Estimated by a model fitted to DFT

formula, theory, W_sep [J m⁻²]
Nd₂O₂Se(01-11)/NdS₂(100), ML-predicted r²SCAN+rVV10, 1.19
BaO(100)/ZrOS(100), ML-predicted r²SCAN+rVV10, 2.09